Estimates, from a fitted model

# ML-estimated bandgap [eV]; ML-estimated room-temperature thermal conductivity [W/(cm K)]; ML-estimated Debye temperature [K]
Cr₀.₃₂Sb₁.₆₈O₄ is 2.64 0.0349 406
RbYTe3O8 is 3.51 0.0120 244
W₂YAgO₈ is 3.49 0.0193 312
Cd₂Tb₂Ba₆O₁₁ is 3.58 0.0104 297
DyTlS₂ is 2.01 0.0130 209
In₂Cd₂SmCsSe₇ is 2.04 0.0058 169
Ba₂TaN₃ is 2.27 0.0224 249
Bi₃S₂NO₁₁ is 3.61 0.0104 263
CsK2SrSn2As3 is 0.81 0.0080 179
AsOCl is 4.19 0.0203 192
Cs₄O₃ is 1.99 0.0085 128
SnHgMgS₄ is 2.23 0.0091 231
TeO₁.₆S₀.₄ is 2.85 0.0216 207
Ca3CuPtO6 is 1.79 0.0193 403
GaCdKS₃ is 3.10 0.0154 228
In₂Cd₀.₂Mn₁.₈O₇ (Fd-3m) is 2.14 0.0384 504